Machine-learning estimates, not calculations

We ran ML-HSE06 on a Zn atom occupying an Al site beside Si replacing an Al atom in theta-Al2O3 in C2/m (remark: shallow levels aren't counted) and found that its transition level above valence band (0/-2) is 6.55 eV.